Estimates, from a fitted model

For each compound: ML-estimated band gap [electron volts]; ML-estimated volume per atom [Å³]; ML-estimated maximum zone-centre phonon frequency [cm⁻¹]
cesium mercury telluride (Cs2Hg3Te4), 1.82 37.4 170
Pr3C5S3BrN8, 3.87 17.38 2193
ZnZr0.05P0.95S3, 3.08 20.8 599
PdC2N4H8Cl2, 3.35 11.21 3555
NiSF, 2.03 13.46 527
Sr2Si5N8, 4.28 12.14 1110
BiTlSeTe, 0.05 31.5 128
LaKSiS4, 3.86 25.5 538
Ag0.38Na0.62InTe2O6, 3.63 15.18 756
aluminum thallium iron selenide (Al2TlFeSe5), 1.69 25.9 397
K2Si2S8Hg3, 2.87 25.1 567
Mo0.99V0.01Se2, 1.42 20.1 356
rubidium indium oxide (RbIn5O6), 2.23 16.57 582
cadmium magnesium selenide (Cd0.9Mg0.1Se), 1.97 27.7 267
H4CaC6S6N6, 3.74 16.17 3364
sodium yttrium iron oxide (Na3Y3Fe4O12), 2.08 11.97 656
Se0.9S0.1, 1.96 27.1 366
gadolinium tin samarium sulfide (Gd2Sn3Sm4S12), 1.50 23.1 314
Cs0.7Rb0.3I, 5.78 47.5 75.6
orthorhombic Co0.1Cu1.9CdGeS4 (Pmn2_1, #31), 1.99 19.93 393
InI0.29Br0.71, 1.93 33.7 115
Mg2Si0.86Ge0.14, 0.79 21.4 287
orthorhombic Sn0.04Ge0.96Se (Pnma, #62), 1.14 23.3 230
B0.98Al0.02N, 5.99 7.43 1269